Approximate values from a learned model for real and hypothetical materials (not calculations).

C7H14ClN10O6Bi (P-1); ML-hybrid DFT (HSE06); estimated least direct gap: 4.83 eV